formula, functional, remark, eWF [eV]
"Co₃Nb/amorphous HfSiO₄, with 2 interfacial O atoms per nm²", ML-r2SCAN, a learned potential made the glass; this method failed a lab check, 4.54
Zr3Ni on amorphous HfSiO4, ML-r2SCAN, a learned potential made the glass; this method failed a lab check, 3.90
Al3Mo on amorphous SiO2, ML-r2SCAN, a learned potential made the glass; this method failed a lab check, 4.00
largely disordered WZn/amorphous Al₂O₃, ML-r2SCAN, a learned potential made the glass; this method failed a lab check, 4.04